Formula	Space group	Theory	Mean interband ε2 from 800 to 2500 nm
La2Ag3Al5	Ibam	ML-r2SCAN	30.2
In₂HfGe₂	I4/mmm, #139	ML-r2SCAN	47.7
ZrCrPd2In4	Amm2	ML-r2SCAN	34.0
In₄Pd	Imma, #74	ML-r2SCAN	62.6
Ba4Ni3Ga	Pmm2	ML-r2SCAN	24.5
Ag₂MgBi₂	P4/mbm, #127	ML-r2SCAN	31.0
AlCuSrSi₂	I-4m2, #119	ML-r2SCAN	15.6
Ca2Pd4GeP3	P-4m2	ML-r2SCAN	32.4